Estimates, from a fitted model

# ML-estimated elastic constant C44 [GPa]; ML-estimated bulk modulus K [GPa]
InGa2P3, 47.7, 81
CuPd4, 84, 180
RbCo₀.₄₉Zn₀.₅₁F₃, 36.5, 77
O₇Sc₂Ti₂, 91, 195
Cs₂Se (cesium selenide), 4.90, 13.8
PbMg₀.₅₆Nb₀.₄₄O₃, 71, 111
Cu₂Sn, 40.4, 103
Sr4CaBr8O7, 13.2, 35.7
Ti0.97Cu1.03, 77, 128
Mn₀.₂V₀.₈, 57, 167
MoC (molybdenum monocarbide), 246, 351
F₂, 1.66, 4.01
NiSc₂O₄, 86, 179
MgNi₂As₅, 43.5, 93
CeNiIn₅, 38.6, 74
Cr₀.₇Fe₀.₃ (Im-3m), 116, 190